According to ML-r2SCAN with HSE06 band edges, H on the O site (H_O) in monazite-type bismuth(III) arsenate (under the most favorable growth conditions for the defect) (remark: further charges may be stable) has an E_form at the VBM (q = +1) of -1.47 eV.
At the ML-r2SCAN with HSE06 band edges level, a S-on-Zn antisite (S_Zn) in ZnBeS2 [Pna21] (under the most favorable growth conditions for the defect) (remark: further charges may be stable) shows an E_form at the VBM (q = +1) of 1.70 eV.
According to ML-r2SCAN with HSE06 band edges, Pb on Bi's site in Bi2O3 [C2/m] (in the growth that favours it most) (remark: further charges may be stable) has an E_form at the VBM (q = +1) of 0.30 eV.
According to ML-r2SCAN+rVV10 with HSE06 band edges, Mo vacancy in Cs2MoS4 [P-42m] (in the growth that favours it most) (remark: further charges may be stable) has an E_form at the VBM (q = +1) of 1.09 eV.
At the ML-r2SCAN with HSE06 band edges level, a Mg-on-Ag antisite (Mg_Ag) in AgMg2AlS4 [I-42m] (under the most favorable growth conditions for the defect) (remark: further charges may be stable) shows an E_form at the VBM (q = +1) of -1.43 eV.
According to ML-r2SCAN with HSE06 band edges, C on the O site (C_O) in HgTe2O5 [P21/c] (under the most favorable growth conditions for the defect) (remark: further charges may be stable) has an E_form at the VBM (q = +1) of 3.86 eV.
At the ML-r2SCAN with HSE06 band edges level, H in an interstitial position (H_i) in In3AlP4 [P-43m] (under the most favorable growth conditions for the defect) (remark: further charges may be stable) shows an E_form at the VBM (q = +1) of 0.82 eV.
At the ML-r2SCAN+rVV10 with HSE06 band edges level, Ga vacancy in AlInGa4P6 [P21] (in the growth that favours it most) (remark: further charges may be stable) shows an E_form at the VBM (q = +1) of 2.43 eV.
According to ML-r2SCAN with HSE06 band edges, Si on Al's site in Sr6Sc2Al3InO15 [P-1] (in the growth that favours it most) (remark: further charges may be stable) has an E_form at the VBM (q = +1) of -2.89 eV.
According to ML-r2SCAN with HSE06 band edges, La on the Sr site (La_Sr) in SrCa5O6 [C2/m] (under the most favorable growth conditions for the defect) (remark: further charges may be stable) has an E_form at the VBM (q = +1) of -4.04 eV.
At the ML-r2SCAN with HSE06 band edges level, La on the Ca site (La_Ca) in calcium sulphate [Cmcm] (under the most favorable growth conditions for the defect) (remark: further charges may be stable) shows an E_form at the VBM (q = +1) of -3.31 eV.
At the ML-r2SCAN+rVV10 with HSE06 band edges level, a Mg-on-Te antisite (Mg_Te) in MgIn2Al6As8Te [Cmc21] (under the most favorable growth conditions for the defect) (remark: further charges may be stable) shows an E_form at the VBM (q = +1) of 1.78 eV.
At the ML-r2SCAN with HSE06 band edges level, a vacant B site (Vac_B) in Sr6BiAl(BO3)6 [R-3] (under the most favorable growth conditions for the defect) (remark: further charges may be stable) shows an E_form at the VBM (q = +1) of 1.82 eV.
At the ML-r2SCAN with HSE06 band edges level, Si on V's site in NaVO2F2 [P21] (in the growth that favours it most) (remark: further charges may be stable) shows an E_form at the VBM (q = +1) of 0.71 eV.
According to ML-r2SCAN+rVV10 with HSE06 band edges, a vacant P site (Vac_P) in Ga2SbP [I-42d] (under the most favorable growth conditions for the defect) (remark: further charges may be stable) has an E_form at the VBM (q = +1) of 1.89 eV.
According to ML-r2SCAN with HSE06 band edges, a vacant Mg site (Vac_Mg) in B1 magnesia (under the most favorable growth conditions for the defect) (remark: further charges may be stable) has an E_form at the VBM (q = +1) of 4.26 eV.